stack of two ZrTeS monolayers by ML-r2SCAN+rVV10 (remark: this method failed a lab check) → energy per unit area required to separate the layers 0.283 J m-2
(20-3)-oriented monoclinic Mg6Si3GeO14 surface [No. 12], from the bulk band edges by ML-hybrid DFT (HSE06) → ionization potential (IP) 7.98 eV
melt-quenched amorphous Mg0.64Ti0.36O1.36 by ML-r2SCAN with HSE06's shift (remark: a learned potential made the glass; this method failed a lab check) → estimated Tauc gap energy ET 4.44 eV
melt-quenched amorphous S0.56Ge0.24Si0.2 by ML-r2SCAN+D3 (remark: a learned potential made the glass) → estimated energy gap excluding band tails 2.16 eV
Nd3PmPa4O16 [P-4m2], temperature: 300 by ML-DFT (r2SCAN) → isotopically pure average lattice thermal conductivity at 300 K (r2SCAN, BTE) 6.5 W m-1 K-1
cubic copper niobium sulfide (100) on top of cubic hafnium oxide (110) by ML-r2SCAN+rVV10 with HSE06 band edges → valence band offset of Cu3NbS4 with respect to HfO2 1.15 eV
orthorhombic Co6HfLaB4 [No. 47] by ML-DFT (r2SCAN) → plasma frequency ωp 2.93 eV
Mo3Pt on top of a-ZrO2 by ML-DFT (r2SCAN) (remark: a learned potential made the glass; this method failed a lab check) → effective work function (EWF) 4.17 eV
monoclinic Zn4Pd2La3 [No. 12], neutral V_La defect, μ_La at the La-rich limit by ML-DFT (r2SCAN) → formation energy E_f 2.88 eV
(114)-oriented orthorhombic Ag5MgLa3Sr3 surface [No. 71] by ML-DFT (r2SCAN) → work function φ 2.82 eV
tetragonal Ti3Al10Sb6Mo10 [No. 107] by ML-DFT (r2SCAN) → estimated bandgap 0.00 eV
Al3Be on top of a-Al2O3 by ML-DFT (r2SCAN) (remark: a learned potential made the glass) → ideal work of separation with unrelaxed surfaces 1.81 J m-2
ZnSb2RhO6 [P-1] by ML-DFT (r2SCAN) → estimated bandgap 0.47 eV
cubic ordered In0.75Al0.25As [No. 215], Be_In defect by an ML model of the study of a defect (r2SCAN+rVV10, against HSE06's band edges) (remark: further charges may be stable) → defect formation energy E_f (EF at midgap, most favorable chemical potentials) 0.42 eV
orthorhombic NpEuO3 [No. 62] by ML-r2SCAN+U → estimated bandgap 0.00 eV
a-Si0.7Ta0.3O2.15 deposited on silicon by ML-r2SCAN with hybrid band edges (remark: a learned potential made the glass; this method failed a lab check) → electron barrier height 1.54 eV